# Properties predicted by machine learning for real and hypothetical materials (not calculations)

ML-DFT (r2SCAN) run on SiO₂/HfO₂ (amorphous, oxide dipole layer with Ag/Lu = 75/25) (remark: a learned potential made the glass; this method failed a lab check; the HfO2 is largely crystalline) finished: threshold shift = -0.870 V
ML-hybrid DFT (HSE06) run on (001)-oriented BPS₄ surface (#23), from the bulk band edges finished: ionization potential = 6.54 eV
ML-HSE06 + SOC run on junction between Al₀.₇₅Ga₀.₂₅N and In₀.₁₂₅Al₀.₆₂₅Ga₀.₂₅N, (0001) orientation, at the in-plane lattice constant of AlN (remark: this method failed a lab check) finished: electron barrier from the first layer into the second = -0.73 eV
ML-r2SCAN+rVV10 run on Ba₃Y₃CN₂ (#85) finished: formation energy = -0.71 eV/atom
ML-DFT (r2SCAN) run on MgPdPt (#62) finished: resistivity at 300 K = 11.5 μΩ cm
ML-r2SCAN+rVV10 run on Hf₂CS₂ (#164) finished: shear modulus = 37.4 GPa
ML-DD-RSH-CAM run on ordered ZnSn₀.₅Si₀.₅Sb₂ (#82), N atom occupying a Sb lattice site (remark: further charges may be stable) finished: transition level above valence band (0/-1) = 0.45 eV
ML-DFT (r2SCAN) run on TiAuP (#136) finished: formation energy = -0.69 eV/atom
ML-DFT (r2SCAN) run on (101̄2)-oriented Y₂ScSb₂Te surface (#194) finished: work function = 3.31 eV
ML-r2SCAN+rVV10 run on C₃H₄CdIN₃S (#14) finished: estimated band gap = 3.87 eV
an ML model of a dielectric-dependent hybrid + SOC run on junction between BaHf₀.₅Ge₀.₅O₃ and LaSc₀.₅Lu₀.₅O₃, (001) orientation, at the in-plane lattice constant of Y₀.₅Bi₀.₅GaO₃ (remark: this method failed a lab check) finished: electron barrier from the first layer into the second = 0.57 eV
ML-r2SCAN and r2SCAN+rVV10 run on BeZnS₂ (#160) finished: static dielectric constant = 7.9